TmTiO3 in Pnma, (100)-oriented surface
functional: ML-r2SCAN+U
remark: 4f levels left out
estimated surface band gap: 0.77 eV

RbNaZnSiSe2S2 in P-1, (010)-oriented surface
functional: ML-r2SCAN
estimated surface band gap: 3.06 eV

RhVO4 in P21, (100) surface
functional: ML-r2SCAN
estimated surface band gap: 0.28 eV

CdZn2S3 in Cc, (010) surface
functional: ML-r2SCAN
estimated surface band gap: 2.19 eV

RaPtO3 in P63mc, (21-30)-oriented surface
functional: ML-r2SCAN
estimated surface band gap: 1.58 eV

Sr3Ga3N5 in C2/c, (100)-oriented surface
functional: ML-r2SCAN
estimated surface band gap: 1.31 eV

Na3Ca3AlSb4 in P63mc, (10-13) surface
functional: ML-r2SCAN
estimated surface band gap: 0.85 eV

Fe(TeO4)F in C2/c, (10-1) surface
functional: ML-r2SCAN+U
estimated surface band gap: 2.02 eV

InSiTe3 in P-31m, (0001)-oriented surface
functional: ML-r2SCAN+rVV10
estimated surface band gap: 0.68 eV

AgSnNbO5 in C2/c, (100)-oriented surface
functional: ML-r2SCAN
estimated surface band gap: 1.82 eV

Sr3Y2O6 in P-3m1, (10-13)-oriented surface
functional: ML-r2SCAN
estimated surface band gap: 2.70 eV

Fr2CdI4 in P21/m, (011) surface
functional: ML-r2SCAN+rVV10
estimated surface band gap: 3.16 eV